Machine-learned estimates follow: all values approximate what the named method would give, and none is a calculation or measurement. Some random noise has been added.

In the surrogate DFT (r2SCAN) description of Ge at a site normally held by Si at the interface between Ca and Si(110) (remark: an idealized interface), the interfacial dopant segregation energy is -0.4 eV.
What does surrogate hybrid DFT (HSE06) give for the binding energy (positive if they attract) (between neutral defects) of Sb_{N}-C_{i} in zincblende BN? about 1.59 eV.
As for the vacancy-dopant cluster Sb3V in diamond cubic Si (Fd-3m) after capturing an extra Cl atom between lattice sites, the capture energy (drop in energy on adding one neutral interstitial to the neutral cluster) with surrogate hybrid DFT (HSE06) comes out at about 2.1 eV.
Density functional theory with surrogate hybrid DFT (HSE06) puts the cumulative binding energy for a dopant-vacancy complex of composition In3V in diamond-cubic Ge (Fd-3m) (remark: all defects neutral) at 3.27 eV.
